{"formula": "amorphous 65Ta₂O₅·22Y₂O₃·13P₂O₅", "xc": "ML-r2SCAN+rVV10", "remark": "a learned potential made the glass", "energy of formation [eV atom⁻¹]": -3.14}